At the ML-DFT (r2SCAN) level, the (10-12) surface of KPbIO6 (P6322) shows a filled surface-state position with respect to the VB maximum of 1.3 eV.
At the ML-r2SCAN+U level, the (010) surface of Ba2CrO4 (P21/c) shows a filled surface-state position with respect to the VB maximum of 0.24 eV.
At the ML-r2SCAN+U level, Ni₂CuO₃(112̄) (C2/m, No. 12) shows a filled surface-state position with respect to the VB maximum of 0.17 eV.
According to ML-DFT (r2SCAN), Ba₆PoTeO₄(011̄) (P1, No. 1) has a filled surface-state position with respect to the VB maximum of 0.27 eV.
At the ML-r2SCAN+rVV10 level, CaH₄As₂O₄(001) (C2/c, No. 15) shows a filled surface-state position with respect to the VB maximum of 0.17 eV.
According to ML-DFT (r2SCAN), Ga₄SrO₇(101) (C2/c, No. 15) has a filled surface-state position with respect to the VB maximum of 0.6 eV.
According to ML-DFT (r2SCAN), Mo₃Ba₄Se₇(100) (Fm3̄m, No. 225) has a filled surface-state position with respect to the VB maximum of 0.16 eV.
At the ML-DFT (r2SCAN) level, Nd₆BO₆N₃(100) (Cmcm, No. 63) shows a filled surface-state position with respect to the VB maximum of 0.21 eV.
According to ML-DFT (r2SCAN), the (010) surface of CrO3 (Pc) has a filled surface-state position with respect to the VB maximum of 0.27 eV.
At the ML-DFT (r2SCAN) level, Sn₃TiO₈(010) (Immm, No. 71) shows a filled surface-state position with respect to the VB maximum of 0.36 eV.
At the ML-DFT (r2SCAN) level, VCa₂O₄Cl(100) (Pbcm, No. 57) shows a filled surface-state position with respect to the VB maximum of 0.25 eV.
At the ML-r2SCAN+rVV10 level, the (100) surface of BaGeS2 (P21/c) shows a filled surface-state position with respect to the VB maximum of 0.27 eV.